* amorphous Ta47Zr36Hf17 oxide: ML-r2SCAN with HSE06's shift (remark: a learned potential made the glass; this method failed a lab check) predicted Tauc band gap 4.8 eV
* orthorhombic InAcSe₂ (space group #42): ML-r2SCAN+rVV10 ΔE_f -1.6 eV/atom
* Cmcm Ca3VN3(001) on Pnma Ca2Sn(001): ML-r2SCAN+rVV10 (remark: this method failed a lab check) interface separation energy 1.2 J m-2
* rhombohedral Re₄GeBi₇Ir₂ (space group #160): ML-r²SCAN predicted band-gap energy 0.0 eV
* orthorhombic Tl₄SrBa₇Sb₄Se₂₀ (space group #36): ML-r2SCAN+rVV10 (remark: without LO-TO splitting) highest phonon wavenumber at q = 0 (without LO–TO splitting) 240 cm⁻¹
* trigonal ScLiTe₂ (space group #164): ML-r2SCAN+rVV10 hole mass 0.4 m₀
* BaMnSnPoO7 (space group P21), temperature: 300: ML-r²SCAN isotropic average of the lattice thermal conductivity tensor at 300 K without isotopic disorder (phonon Boltzmann equation, r2SCAN meta-GGA) 3.1 W/(m·K)
* monoclinic AlCdCuTe₃ (space group #8), Mg substituting for Cu (MgCu): ML-HSE06 (remark: further charges may be stable) (0/+) CTL above the VBM 1.5 eV
* Hg₀.₂₅Mg₀.₇₅S₀.₇₅Te₀.₂₅/ZnₓMg₁₋ₓSe (x = 0.8125) heterojunction, coherently strained to (001)-oriented In₀.₂₅Ga₀.₇₅P: ML-HSE06 + spin-orbit coupling (remark: this method failed a lab check) valence-band offset (first layer minus the second layer) 0.2 eV
* cubic Mg₅Ho₄Y₆O₂₀ (space group #227): ML-PBE0 (remark: without LO-TO splitting) highest phonon wavenumber at q = 0 (without LO–TO splitting) 695 cm⁻¹
* orthorhombic C₉H₁₀ClNO (space group #62): ML-r2SCAN+rVV10 and HSE06 optical dielectric constant 2.9
* orthorhombic FeLa₆Li₄S₆N₄ (space group #47), vanadium substituting for Fe: ML-HSE06 (remark: further charges may be stable) (-/0) CTL above the VBM 1.6 eV
* (100)-oriented cubic AlMn₄Ho surface (space group #216): ML-r²SCAN surface energy 1.5 J m-2
* monoclinic YLa₂Rb₃O₆ (space group #11), for T = 300 K: ML-r2SCAN+U lattice thermal conductivity without isotope scattering 2.7 W/(m·K)
* SrY3Al8 (space group P3m1): ML-r²SCAN elastic shear modulus 57 GPa
* Fe (110) on OsO₂ (101): ML-r2SCAN+rVV10 (remark: this method failed a lab check) work of interfacial separation per unit area 3.6 J m-2